Machine-learning estimates, not calculations

formula, symmetry, system, theory, remark, result
baddeleyite (ZrO2), -, Sr-on-Zr substitution as a nearest neighbour of Li at an interstitial site, ML-predicted HSE06, -, binding energy when E_F lies at the host's own trapped hole's level -0.01 eV
silicon, -, Co at an interstitial site in the first coordination shell of the Li_i defect, ML-estimated HSE06, shallow levels aren't counted, thermodynamic +2/+1 level above the valence band 0.68 eV
BN, P63/mmc, "Cr_int, q = +3, hexagonal", ML-estimated r2SCAN, -, migration barrier 0.88 eV
rutile TiO2, -, P_Ti-Ni_i complex, surrogate HSE06, -, binding energy (positive if they attract) (between neutral defects) 0.5 eV
4H-SiC, -, Zn atom occupying a C site paired with a C atom at an interstitial site, ML-predicted HSE06, -, pair binding energy at total charge 0 3.1 eV
bixbyite In2O3, Ia-3, Ca at an In site next to S at an O site, surrogate HSE06, -, binding energy (positive if they attract) (Fermi level at the conduction band's bottom) 0.06 eV
wurtzite GaN, -, 1NN complex of the Br_N substitutional defect with Mn at an interstitial site, estimated HSE06, shallow levels aren't counted, transition level above valence band (+3/+2) 1.27 eV
wurtzite AlN, P63mc, Sr in place of one Al atom paired with interstitial Na, ML-predicted HSE06, shallow levels aren't counted, +1/0 charge-state transition energy above the VBM 0.83 eV